Surrogate-model predictions

ZrSiSe(001) (P4/nmm) on TiAl<sub>3</sub>(001) (I4/mmm) by ML-predicted r²SCAN+rVV10 → interface separation energy 1.36 J/m^2
P42/mnm FeGa3(101) on Cmcm NaAlF4(010) by ML-predicted r²SCAN+rVV10 → interface separation energy 0.33 J/m^2
LaSn<sub>3</sub>(111) (Pm-3m) on In(001) (I4/mmm) by ML-predicted r²SCAN+rVV10 → interface separation energy 1.09 J/m^2
I41/amd TiO2(101) on Cmce P(010) by ML-predicted r²SCAN+rVV10 → interface separation energy 0.32 J/m^2
Pm-3m TmAu(110) on Fm-3m BaO(100) by ML-predicted r²SCAN+rVV10 (remark: this method failed a lab check: work of separation) → interface separation energy 1.03 J/m^2
Hf<sub>5</sub>Ge<sub>3</sub>(10-10) (P6<sub>3</sub>/mcm) on PtP<sub>2</sub>(110) (Pa-3) by ML-predicted r²SCAN+rVV10 (remark: this method failed a lab check: work of separation) → interface separation energy 3.71 J/m^2
Sr(111) in contact with TiC(110) (rock salt structure) by ML-predicted r²SCAN+rVV10 (remark: this method has passed no lab check, and failed one on pairs that react) → work of interfacial separation per unit area 2.41 J/m^2
La(0001) (P6<sub>3</sub>/mmc) on Co(10-10) (P6<sub>3</sub>/mmc) by ML-predicted r²SCAN+rVV10 → interface separation energy 3.49 J/m^2
ZrB<sub>2</sub>(10-11) (P6/mmm) on Mo<sub>2</sub>N(001) (I4<sub>1</sub>/amd) by ML-predicted r²SCAN+rVV10 → interface separation energy 3.66 J/m^2
NdZn(110) (Pm-3m) on TiTe<sub>2</sub>(0001) (P-3m1) by ML-predicted r²SCAN+rVV10 → interface separation energy 1.42 J/m^2
Hf<sub>2</sub>Si(001) (I4/mcm) on Nb<sub>4</sub>AlC<sub>3</sub>(0001) (P6<sub>3</sub>/mmc) by ML-predicted r²SCAN+rVV10 → interface separation energy 4.08 J/m^2
Rh<sub>2</sub>P(111) (Fm-3m) on CrO<sub>2</sub>(101) (P4<sub>2</sub>/mnm) by ML-predicted r²SCAN+rVV10 → interface separation energy 1.81 J/m^2
P4/mmm TaRu(101) on Immm Na2PtO2(010) by ML-predicted r²SCAN+rVV10 (remark: this method failed a lab check: work of separation) → interface separation energy 3.45 J/m^2
P63/mmc Ho(0001) on R-3m RbNdS2(0001) by ML-predicted r²SCAN+rVV10 (remark: this method failed a lab check: work of separation) → interface separation energy 0.42 J/m^2
YF<sub>3</sub>(101) (Pnma) on Ag<sub>2</sub>BaGeS<sub>4</sub>(100) (I-42m) by ML-predicted r²SCAN+rVV10 → interface separation energy 0.65 J/m^2
CrSBr(001) (Pmmn) on RbAgO(101) (I4/mmm) by ML-predicted r²SCAN+rVV10 → interface separation energy 0.28 J/m^2
MoP(10-10) (P-6m2) on Cu<sub>3</sub>PSe<sub>4</sub>(110) (Pmn2<sub>1</sub>) by ML-predicted r²SCAN+rVV10 (remark: this method failed a lab check: work of separation) → interface separation energy 0.87 J/m^2
Rb<sub>2</sub>S(110) (Fm-3m) on ZnTe(110) (F-43m) by ML-predicted r²SCAN+rVV10 → interface separation energy 0.48 J/m^2
AlP(110) (F-43m) on NaErS<sub>2</sub>(10-11) (R-3m) by ML-predicted r²SCAN+rVV10 → interface separation energy 0.75 J/m^2
Cmcm ZrSi2(001) on Pm-3m TmAu(110) by ML-predicted r²SCAN+rVV10 → interface separation energy 2.59 J/m^2
V<sub>3</sub>Si(110) (Pm-3n) on ZrW<sub>2</sub>(110) (Fd-3m) by ML-predicted r²SCAN+rVV10 → interface separation energy 5.77 J/m^2
V(110) (Im-3m) on Ta(100) (Im-3m) by ML-predicted r²SCAN+rVV10 → interface separation energy 4.52 J/m^2
F-43m YNiSb(100) on P42/mnm MgF2(100) by ML-predicted r²SCAN+rVV10 → interface separation energy 0.64 J/m^2
Pnma Ni2Ge(101) on Im-3m V(111) by ML-predicted r²SCAN+rVV10 → interface separation energy 4.83 J/m^2